Machine-learning estimates, not calculations

Crystal; Theory; Remark; Work of separation W_sep [J m⁻²]
film of cubic MgAg (111) on cubic PrH₂ (111); surrogate r2SCAN+rVV10; -; 1.3
film of TiSi₂ (111) (Fddd) on NaCl-type NaH (100); surrogate r2SCAN+rVV10; this method failed a lab check: work of separation; 0.51
film of rhombohedral PdCoO₂ (011̄2) on cubic Laves phase YNi₂ (110); surrogate r2SCAN+rVV10; -; 3.11
Fm-3m YH2(111) on C2/m TaSb2(20-1); surrogate r2SCAN+rVV10; -; 1.63
film of monoclinic PbTi₃O₇ (100) on orthorhombic Sr₂SnS₄ (100); surrogate r2SCAN+rVV10; -; 0.89
film of CsCl-type TiRe (110) on orthorhombic MgB₄ (100); surrogate r2SCAN+rVV10; this method failed a lab check: work of separation; 3.47
film of tetragonal TaRu (110) on hexagonal Be (101̄0); surrogate r2SCAN+rVV10; -; 4.47
P63/mmc Sr(10-10) on I4/mcm Cr5B3(101); surrogate r2SCAN+rVV10; -; 2.43
film of orthorhombic Cr₃C₂ (001) on tetragonal Zr₃Te (100); surrogate r2SCAN+rVV10; -; 3.69
film of ζ-Fe2N-type W₂C (010) on cubic Cu₃Au (110); surrogate r2SCAN+rVV10; -; 3.64
film of cubic ZrO₂ (110) on hexagonal AlN (112̄0); surrogate r2SCAN+rVV10; -; 2.1
Pm-3m TiRe(110) on Pnma MoO3(100); surrogate r2SCAN+rVV10; this method failed a lab check: work of separation; 3.13